{"compound": "tetragonal Sc2HfAlN(103)", "space_group": "P4/mmm, tetragonal", "method": "ML-DFT-r2SCAN", "work function [eV]": 3.2}